Estimates, from a fitted model

ML-estimated bulk modulus [GPa]:
Ce2Ru2O7 (Fd-3m): 186
KSc2P2H6C2O10: 37.3
NaSi12Mo4: 157
Rb2V4O11: 47.1
Na2Hf2IF15: 24.1
SrBaAs2O7: 62
BaZr2In9: 59
MnZrAl: 122
Pt7BiO12 (Cm): 220
Ni0.59Pd0.41: 182
RuCl2S (Immm): 32.9
PdC2: 136
LaFeSbS0.92F0.08: 73
YCo3B: 161
Hf3Pd2: 139
Ti2.97Mn0.03Hg1.8Ru1.1: 134
Sr0.6Eu0.4La2S4 (I-43d): 71
Mn2Si: 153
CaMnAsF: 58
Hf7Fe10: 154
V5Ge (C2/m): 175
CuFeSbF: 82
Rh0.9Co0.1: 260
Sc2Ti2O7 (Fd-3m): 206